Estimated by a model fitted to DFT

The Sr-on-Hf substitution and Si substituting for O on neighbouring sites in monoclinic HfO2 (P21/c) was studied in ML-estimated HSE06, where its binding energy associated with Si_O(+6) + Sr_Hf(-2) → Si_O–Sr_Hf(+4) equals 3.59 eV.
The nearest-neighbour pair of an interstitial C atom and a vacancy left by a missing Al atom in theta-Al2O3 (C2/m) was studied in ML-predicted HSE06, where its fixed-charge binding energy for v_Al(-3) + C_i(+1) → v_Al–C_i(-2) equals 3.33 eV.